formula & symmetry & functional & bulk modulus [GPa] \\
\hline
Sn$_4$Cd$_2$MgAs$_4$Se & P-4, No. 81 & ML-r2SCAN+rVV10 & 49 \\
BiZnCd$_2$Sb & Cmc2$_1$, No. 36 & ML-r2SCAN+rVV10 & 47 \\
Sn$_2$La & Cmmm, No. 65 & ML-DFT-r2SCAN & 55 \\
MoCaRa$_2$O$_6$ & Fm-3m, No. 225 & ML-DFT-r2SCAN & 119 \\
Sn$_3$PbO$_8$ & P3$_2$21, No. 154 & ML-DFT-r2SCAN & 22 \\
NiGa$_2$Zn$_5$Sr$_8$ & P-3m1, No. 164 & ML-r2SCAN+rVV10 & 29 \\
Th$_2$La$_2$O$_7$ & R-3m, No. 166 & ML-DFT-r2SCAN & 153 \\
Au$_5$CuSe$_3$ & P-3m1, No. 164 & ML-r2SCAN+rVV10 & 54 \\
LiNiCr(PO4)2 & Pmma & ML-r2SCAN+U & 123 \\
CaSc5In3Si2 & C2/m & ML-DFT-r2SCAN & 66 \\
CsCdCo3 & I4mm & ML-r2SCAN+rVV10 & 32 \\
Sn$_5$Al$_4$Li$_9$ & P-3m1, No. 164 & ML-DFT-r2SCAN & 42 \\
ZnLiF$_3$ & Cmcm, No. 63 & ML-DFT-r2SCAN & 83 \\
Gd$_4$KS$_5$ & R-3m, No. 166 & ML-DFT-r2SCAN & 67 \\
Sn$_5$Tl$_4$S$_{12}$ & P-1, No. 2 & ML-DFT-r2SCAN & 23 \\
SnPd$_6$Sr$_2$ & C2/m, No. 12 & ML-DFT-r2SCAN & 97 \\